Neural-network predictions (not simulated directly)

formula & theory & remark & predicted optical band gap (Tauc) [eV] \\
\hline
amorphous BNaLaNbO$_{x}$ (B:Na:La:Nb = 48:23:24:5) & ML-r2SCAN with HSE06's shift & a learned potential made the glass; this method failed a lab check & 5.08 \\